RbRa2BiO5 in Immm, orthorhombic was studied in ML-r²SCAN (remark: without LO-TO splitting), where its highest zone-center phonon equals 596 cm-1.
Hf3SnW2O14 in R32, rhombohedral was studied in ML-r2SCAN+U (remark: without LO-TO splitting), where its highest zone-center phonon equals 962 cm-1.
Gd2MoO6 in I4_1/acd, tetragonal was studied in ML-r²SCAN (remark: without LO-TO splitting), where its highest zone-center phonon equals 916 cm-1.
NaFe3O8 in C2/m, monoclinic was studied in ML-r2SCAN+U (remark: without LO-TO splitting), where its highest zone-center phonon equals 903 cm-1.